Surrogate-model predictions

We ran ML-estimated HSE06 on a complex of a Ga_O substitution and zirconium replacing an aluminum atom in sapphire (Al2O3) (remark: shallow levels aren't counted) and found that its transition level above valence band (-2/-3) is 7.83 eV.

When a complex of Si on the N sublattice and the Y-on-Ga substitution at nearest-neighbour separation in wurtzite GaN (P63mc) is calculated with surrogate HSE06, the neutral complex dissociation energy is -0.05 eV.

We ran ML-estimated DFT (r2SCAN) on vanadium migration by the interstitial mechanism in GeO2 (P42/mnm) (rutile, charge +2) and found that its migration barrier is 1.12 eV.

When interstitial bismuth diffusion in ZnTe (F-43m) (zinc-blende, charge +2) is calculated with ML-r2SCAN, the migration energy is 1.1 eV.

When Si_Ta with a neighbouring V_Ta in rock-salt TaC is calculated with surrogate r2SCAN, the rate-limiting migration barrier is 4.64 eV.

When Ru interstitial with charge +2 in HfO2 (polar orthorhombic) is calculated with ML-estimated HSE06, the long-range migration barrier is 3.11 eV.

We ran estimated HSE06 on a S-for-Si substitution adjacent to a vanadium-for-Si substitution in 4H-carborundum (remark: shallow levels aren't counted) and found that its (1+/0) charge transition level above the VBM is 2.21 eV.

We ran ML-predicted HSE06 on a Hf atom occupying a Zr site paired with W at a Si site in zircon, ZrSiO4 and found that its binding energy of the pair in charge state +2 is 0.09 eV.

We ran ML-estimated HSE06 on Cl at a site normally held by O paired with substitutional Cl on the O site at nearest-neighbour distance in rock-salt MgO (remark: shallow levels aren't counted) and found that its transition level above valence band (+1/0) is 6.53 eV.

We ran surrogate HSE06 on substitutional Ga on the O sublattice diffusing with a O vacancy with charge +1 in garnet Y3Al5O12 and found that its rate-limiting migration barrier is 2.87 eV.

When Ti replacing a Ca atom paired with a F vacancy in CaF2 (Fm-3m) is calculated with estimated HSE06, the complex binding energy, Ti_Ca(0) + v_F(+1) → Ti_Ca–v_F(+1) is 0.49 eV.

When Si occupying one N site next to the W_Al substitutional defect in wurtzite AlN is calculated with ML-HSE06 (remark: shallow levels aren't counted), the ε(+4/+3) referenced to the valence band edge is 0.42 eV.

We ran estimated HSE06 on Ga substituting for La beside a Fe_La substitution in hexagonal La2O3 and found that its binding energy (positive if they attract) (between neutral defects) is 0.19 eV.

When the Cd_Al-C_i pair in rhombohedral LaAlO3 is calculated with ML-HSE06 (remark: shallow levels aren't counted), the ε(0/-1) referenced to the valence band edge is 3.2 eV.

When Bi substituting for Si next to a Na_i interstitial in silicon is calculated with ML-predicted HSE06, the association energy for Bi_Si(+1) + Na_i(+1) → Bi_Si–Na_i(+2) is -0.34 eV.

When the Be_Ga-C_i pair in zinc-blende GaP is calculated with ML-predicted HSE06, the complex binding energy, Be_Ga(-1) + C_i(+1) → Be_Ga–C_i(0) is 1.32 eV.